Surrogate-model predictions

We ran surrogate HSE06 on the In_Hf-P_Hf pair in monoclinic HfO2 (remark: shallow levels aren't counted) and found that its -2/-4 level relative to the VBM is 5.26 eV.
We ran ML-estimated HSE06 on the nearest-neighbour configuration of C on the In sublattice and W substituting for In in bixbyite In2O3 [Ia-3] (remark: shallow levels aren't counted) and found that its transition level above valence band (+4/+3) is 2.25 eV.